Neural-network predictions for materials that may not exist.

Q: What does ML-HSE06 give for Ge3TeSe2 (space group Pnma)?
A: The estimated bandgap is 0.88 eV.

Task: estimate the ML-HSE06 result for Na3GdAs2 (space group P-3m1).
Answer: estimated bandgap 1.03 eV

Q: What does an ML model of a learned potential give for a-Ge0.56Al0.44O1.04N0.49?
A: The dens. is 3.60 g/cc.

Task: estimate the ML-r2SCAN result for monoclinic SrYInO4 (space group P2_1/c) (remark: without LO-TO splitting).
Answer: top zone-centre optical mode 638 1/cm

Q: What does ML-r2SCAN give for tetragonal Cs2SrF4 (space group I4/mmm)?
A: The estimated bandgap is 6.55 eV.

Task: estimate the ML-r2SCAN result for tetragonal Ba2Cu7Ni4 (space group P4/mmm).
Answer: estimated bandgap 0.00 eV

Q: What does ML-r2SCAN+U give for trigonal ZrAl4Ni3O11 (space group P-3m1)?
A: The enthalpy of formation is -2.70 eV/atom.

Q: What does ML-HSE06 + spin-orbit coupling give for the interface of MgTe with CdSe1−xTex (x = 0.875), coherently strained to (001)-oriented ZnTe (remark: this method failed a lab check)?
A: The valence band offset ΔEv (positive if lower in CdSe0.125Te0.875) is -0.70 eV.

Q: What does ML-r2SCAN give for monoclinic HfMg15Te12Se5 (space group Pc)?
A: The ion-clamped dielectric constant (r²SCAN) is 4.88.

Q: What does ML-HSE06 + spin-orbit coupling give for the interface of CdTe with Hg0.375Cd0.625S0.3125Te0.6875, coherently strained to (110)-oriented Cd0.625Mg0.375Te (remark: this method failed a lab check)?
A: The valence band offset ΔEv (positive if lower in Hg0.375Cd0.625S0.3125Te0.6875) is -0.04 eV.

Q: What does ML-r2SCAN with HSE06's shift give for a-Se39Te34Ge27 (remark: a learned potential made the glass; this method failed a lab check)?
A: The estimated Tauc optical gap is 0.93 eV.

Task: estimate the ML-r2SCAN result for monoclinic MnScHf3N5 (space group Cm).
Answer: r2SCAN plasma frequency 3.29 eV

Task: estimate the ML-r2SCAN+rVV10 result for a-B0.5Si0.5O0.82N0.62 (remark: a learned potential made the glass).
Answer: dens. 2.24 g/cc

Q: What does ML-r2SCAN, from the Fermi surface give for rhombohedral HfP4 (space group R-3m)?
A: The mean plasma frequency is 3.41 eV.

Q: What does ML-r2SCAN+rVV10 with HSE06 band edges give for CoAl(110) on ZrO2(100) (polar orthorhombic hafnia structure)?
A: The φBn is 1.50 eV.

Task: estimate the ML-r2SCAN result for Zr67Ta33 metallic glass (remark: a learned potential made the glass).
Answer: formation energy 0.18 eV/atom